# Output of a DFT surrogate for possibly hypothetical materials (not simulated directly)

Ta-Fe-Rh-Pd compound TaFeRhPd (Pmmm)
functional: ML-r2SCAN meta-GGA
transverse sound speed: 2.93 km/s

lanthanum platinum telluride (La4PtTe3) (Cmmm)
functional: ML-r2SCAN+rVV10
transverse sound speed: 1.90 km/s